Estimated by a model fitted to DFT

surrogate hybrid DFT (HSE06) predicts that the complex formed by the scandium self-interstitial and the scandium self-interstitial in cubic scandium sesquioxide (remark: shallow levels aren't counted) has a (+6/+4) charge transition level above the VBM of 3.34 eV.
surrogate hybrid DFT (HSE06) predicts that the complex formed by a boron-for-titanium substitution and a chlorine-for-oxygen substitution in anatase (titanium(IV) oxide) (remark: shallow levels aren't counted) has a (+2/0) charge transition level above the VBM of 1.44 eV.
ML-hybrid DFT (HSE06) predicts that the complex formed by an oxygen-on-zirconium antisite defect and a tantalum-for-zirconium substitution in ordered Hf0.5Zr0.5O2 (Pc) (alloy in an ordered configuration) (remark: shallow levels aren't counted) has a (+3/+2) charge transition level above the VBM of 1.14 eV.
surrogate hybrid DFT (HSE06) predicts that the complex formed by the cobalt interstitial and the nitrogen interstitial in bromellite (beryllium monoxide) (remark: shallow levels aren't counted) has a (+3/+2) charge transition level above the VBM of 0.48 eV.
ML-estimated hybrid DFT (HSE06) gives the complex formed by an indium-for-yttrium substitution and a silicon-for-oxygen substitution in C-type yttrium sesquioxide (remark: shallow levels aren't counted) a (+6/+4) charge transition level above the VBM of 1.81 eV.
ML-predicted hybrid DFT (HSE06) gives Ge on Zr's site next to Se on O's site in monoclinic ZrO2 (P21/c) (remark: shallow levels aren't counted) a (+4/+2) charge transition level above the VBM of 0.98 eV.
ML-predicted hybrid DFT (HSE06) predicts that the complex formed by a chlorine-for-sulfur substitution and a tungsten-for-zinc substitution in zincblende zinc monosulfide (F-43m) (remark: shallow levels aren't counted) has a (+1/0) charge transition level above the VBM of 2.48 eV.
estimated hybrid DFT (HSE06) gives the complex formed by a hafnium-on-oxygen antisite defect and the copper interstitial in monoclinic hafnium(IV) oxide (remark: shallow levels aren't counted) a (+3/+2) charge transition level above the VBM of 3.42 eV.
ML-hybrid DFT (HSE06) predicts that the complex formed by the nitrogen interstitial and the nickel interstitial in 2H-moly disulfide (P6_3/mmc) (remark: shallow levels aren't counted) has an acceptor ionization energy (0/-1) of 1.09 eV.
ML-estimated hybrid DFT (HSE06) gives the complex formed by a gallium-site vacancy and the lithium interstitial in wurtzite gallium mononitride (remark: shallow levels aren't counted) an acceptor ionization energy (0/-1) of 1.05 eV.
ML-predicted hybrid DFT (HSE06) predicts that Fe on Al's site next to interstitial Cu in alpha-Al2O3 (R-3c) (remark: shallow levels aren't counted) has an acceptor ionization energy (0/-1) of 6.66 eV.
ML-estimated hybrid DFT (HSE06) predicts that the complex formed by a molybdenum-for-gallium substitution and a tin-for-gallium substitution in beta-gallium sesquioxide (remark: shallow levels aren't counted) has a (+4/+3) charge transition level above the VBM of 1.01 eV.
ML-estimated hybrid DFT (HSE06) predicts that the complex formed by a manganese-for-boron substitution and the chlorine interstitial in hexagonal boron nitride (remark: shallow levels aren't counted) has a (+1/0) charge transition level above the VBM of 1.87 eV.
estimated hybrid DFT (HSE06) predicts that the complex formed by a silicon-site vacancy and the copper interstitial in 3C-carborundum (F-43m) (remark: shallow levels aren't counted) has a (+1/0) charge transition level above the VBM of 0.28 eV.
ML-hybrid DFT (HSE06) gives the complex formed by a scandium-for-germanium substitution and the lithium interstitial in hexagonal germanium(IV) oxide (remark: shallow levels aren't counted) a (+1/0) charge transition level above the VBM of 1 eV.
estimated hybrid DFT (HSE06) predicts that the complex formed by a magnesium-for-silicon substitution and the copper interstitial in alpha-quartz silicon(IV) oxide (remark: shallow levels aren't counted) has a (+1/0) charge transition level above the VBM of 2.43 eV.
ML-hybrid DFT (HSE06) gives the complex formed by a phosphorus-for-germanium substitution and the vanadium interstitial in zincblende Si0.5Ge0.5 (F-43m) (alloy in an ordered configuration) (remark: shallow levels aren't counted) a (+1/0) charge transition level above the VBM of 0.8 eV.
surrogate hybrid DFT (HSE06) gives Al on Si's site next to Ti on Si's site in ZrSiO4 (I41/amd) (remark: shallow levels aren't counted) a (+1/0) charge transition level above the VBM of 0.29 eV.
ML-estimated hybrid DFT (HSE06) predicts that the complex formed by boron at a substitutional site and bromine at a substitutional site in diamond cubic elemental silicon (Fd-3m) (remark: shallow levels aren't counted) has a (+2/+1) charge transition level above the VBM of 0.63 eV.
ML-estimated hybrid DFT (HSE06) predicts that Sn on Al's site next to interstitial Co in wurtzite AlN (P63mc) (remark: shallow levels aren't counted) has a (+3/+2) charge transition level above the VBM of 0.91 eV.
ML-estimated hybrid DFT (HSE06) gives the complex formed by a carbon-for-sulfur substitution and the vanadium interstitial in 2H-tungsten(IV) sulfide (remark: shallow levels aren't counted) a (+1/0) charge transition level above the VBM of 0.56 eV.
ML-hybrid DFT (HSE06) predicts that the complex formed by a fluorine-for-arsenic substitution and a scandium-for-gallium substitution in zincblende gallium monoarsenide (remark: shallow levels aren't counted) has a (+2/0) charge transition level above the VBM of 0.64 eV.
ML-estimated hybrid DFT (HSE06) predicts that the complex formed by a copper-for-tin substitution and an oxygen-site vacancy in alpha-tin(II) oxide (remark: shallow levels aren't counted) has a (+1/0) charge transition level above the VBM of 0.5 eV.
ML-hybrid DFT (HSE06) predicts that the complex formed by a gallium-on-zinc antisite defect and a manganese-for-indium substitution in indium gallium zinc oxide (P2/m) (alloy in an ordered configuration) (remark: shallow levels aren't counted) has a (+2/+1) charge transition level above the VBM of 0.53 eV.